Estimated by a model fitted to DFT

1. baddeleyite-type HfO2, pair made of an oxygen self-interstitial and a copper interstitial defect: ML-predicted HSE06 (remark: shallow levels aren't counted) charge-state transition level (-/0) referenced to the VBM 2.96 eV